Values estimated by a neural network for known or invented materials (not simulated directly):

formula, space group, method, compression modulus [GPa]
Ba1 Hf2 O12 Ta2 Tl3, No. 115, ML-r2SCAN, 173